formula, symmetry, case, functional, "defect's deepest level, from the nearer band edge [eV]"
Bi4As2Se3, P-3m1, interstitial Ag, "ML-r²SCAN+rVV10, against HSE06's band edges", 0.088
BeGe2MgP4, "I-4, #82", silicon substitutional on phosphorus, "ML-r²SCAN, against HSE06's band edges", 0.73
ordered Mg0.8Cd0.2S, "I4/m, #87", arsenic substitutional on sulfur, "ML-r²SCAN, against HSE06's band edges", 1.16
LaAs2, Cc, Hg on La's site, "ML-r²SCAN, against HSE06's band edges", 0.237
La2O4, "C2/m, #12", phosphorus substitutional on oxygen, "ML-r²SCAN, against HSE06's band edges", 2.45
ScAl35N36, P3m1, interstitial Cl, "ML-r²SCAN, against HSE06's band edges", 2.07
Ba5Si2N6, C2/c, Al on Si's site, "ML-r²SCAN, against HSE06's band edges", 0.61
NOPa, "Pnma, #62", carbon substitutional on nitrogen, "ML-r²SCAN, against HSE06's band edges", 1.41
AsInSi, "Imm2, #44", iodine at an interstitial site, "ML-r²SCAN+rVV10, against HSE06's band edges", 0.338
Bi2InRb3, "Ibam, #72", sulfur at an interstitial site, "ML-r²SCAN+rVV10, against HSE06's band edges", 0.162
Cs5LaO4, Pbca, O vacancy, "ML-r²SCAN, against HSE06's band edges", 0.83
CaNbO4, "P-1, #2", zirconium substitutional on niobium, "ML-r²SCAN, against HSE06's band edges", 1.42
CdBeSe2, I-42d, P on Se's site, "ML-r²SCAN+rVV10, against HSE06's band edges", 0.90
Ag2GeS3, "Cmc21, #36", hydrogen at an interstitial site, "ML-r²SCAN, against HSE06's band edges", 0.433
Ag2Al2SeS3, C2, Zn on Al's site, "ML-r²SCAN, against HSE06's band edges", 0.52
BeTe2Zn, "P-4m2, #115", nitrogen at an interstitial site, "ML-r²SCAN+rVV10, against HSE06's band edges", 0.66